Sn$_{2}$CuPdSr [I-4m2] by ML-r2SCAN meta-GGA -> second-order elastic constant C$_{44}$ 22.9 GPa
Ag$_{5}$MgSc$_{2}$ [I4/mmm] by ML-r2SCAN meta-GGA -> second-order elastic constant C$_{44}$ 55.7 GPa
Dy$_{2}$O$_{3}$ [C2/m] by ML-r2SCAN meta-GGA -> second-order elastic constant C$_{44}$ 75.8 GPa
GaPdZr$_{2}$ [Pmn2$_{1}$] by ML-r2SCAN meta-GGA -> second-order elastic constant C$_{44}$ 48.8 GPa
TaRu$_{2}$InO$_{8}$ [I-4m2] by ML-r2SCAN meta-GGA -> second-order elastic constant C$_{44}$ 72.3 GPa
Al$_{7}$Ba$_{2}$Si [P-4m2] by ML-r2SCAN meta-GGA -> second-order elastic constant C$_{44}$ 45.3 GPa
Al$_{4}$Si [I4/m] by ML-r2SCAN meta-GGA -> second-order elastic constant C$_{44}$ 31.0 GPa
Zr4IrCu3 [Pm] by ML-r2SCAN meta-GGA -> second-order elastic constant C$_{44}$ 53.9 GPa
SnRh$_{6}$Zr [P4/mmm] by ML-r2SCAN meta-GGA -> second-order elastic constant C$_{44}$ 134.1 GPa
GaCu$_{2}$YAs [P4/nmm] by ML-r2SCAN meta-GGA -> second-order elastic constant C$_{44}$ 60.3 GPa
SrBa$_{3}$As$_{2}$N [Immm] by ML-r²SCAN+rVV10 -> second-order elastic constant C$_{44}$ 14.7 GPa
BiSrSe$_{2}$ [P2$_{1}$/m] by ML-r²SCAN+rVV10 -> second-order elastic constant C$_{44}$ 22.7 GPa
Co$_{4}$Nb$_{3}$As$_{5}$ [Immm] by ML-r2SCAN meta-GGA -> second-order elastic constant C$_{44}$ 88.0 GPa
PbLaSi [P2$_{1}$3] by ML-r2SCAN meta-GGA -> second-order elastic constant C$_{44}$ 26.8 GPa
NdAcN$_{6}$O$_{18}$ [P-1] by ML-r²SCAN+rVV10 -> second-order elastic constant C$_{44}$ 13.7 GPa
Li2AgIn2 [R-3m] by ML-r2SCAN meta-GGA -> second-order elastic constant C$_{44}$ 24.5 GPa
Hf3As2 [Pnma] by ML-r2SCAN meta-GGA -> second-order elastic constant C$_{44}$ 84.4 GPa
NiVMg$_{2}$K$_{5}$F$_{14}$ [P-1] by ML-r2SCAN meta-GGA -> second-order elastic constant C$_{44}$ 36.9 GPa
In$_{4}$LaCa$_{3}$ [P4/mmm] by ML-r2SCAN meta-GGA -> second-order elastic constant C$_{44}$ 38.8 GPa
AuMgCaTe$_{3}$ [P2$_{1}$/m] by ML-r²SCAN+rVV10 -> second-order elastic constant C$_{44}$ 15.7 GPa
GaRu$_{5}$Ge$_{6}$ [P-1] by ML-r2SCAN meta-GGA -> second-order elastic constant C$_{44}$ 97.5 GPa
Sr$_{6}$SbN$_{3}$ [P2$_{1}$/m] by ML-r²SCAN+rVV10 -> second-order elastic constant C$_{44}$ 24.8 GPa
SnCu$_{8}$Zn$_{2}$V [Pmmm] by ML-r2SCAN meta-GGA -> second-order elastic constant C$_{44}$ 66.4 GPa
Ga$_{2}$Mg$_{3}$S$_{6}$ [R3] by ML-r2SCAN meta-GGA -> second-order elastic constant C$_{44}$ 19.3 GPa
Sc$_{5}$Eu$_{11}$O$_{24}$ [C2] by ML-r²SCAN and HSE06 -> second-order elastic constant C$_{44}$ 62.1 GPa
Sn$_{5}$CrCaKTe$_{5}$Se$_{4}$ [P1] by ML-r2SCAN meta-GGA -> second-order elastic constant C$_{44}$ 15.4 GPa
AcLa$_{2}$CaSe$_{4}$ [P2/m] by ML-r²SCAN+rVV10 -> second-order elastic constant C$_{44}$ 52.8 GPa
HfScIn2 [P4/mmm] by ML-r2SCAN meta-GGA -> second-order elastic constant C$_{44}$ 73.9 GPa
WPt$_{8}$VY$_{2}$O$_{2}$ [R3m] by ML-r2SCAN meta-GGA -> second-order elastic constant C$_{44}$ 63.3 GPa
ScGaCoO$_{4}$ [P4$_{1}$22] by ML-r²SCAN+U -> second-order elastic constant C$_{44}$ 98.4 GPa
W$_{8}$Au$_{4}$Eu [I4/mmm] by ML-r2SCAN meta-GGA -> second-order elastic constant C$_{44}$ 63.3 GPa
BiMnY$_{3}$O [P2$_{1}$] by ML-r²SCAN+U and HSE06 -> second-order elastic constant C$_{44}$ 39.6 GPa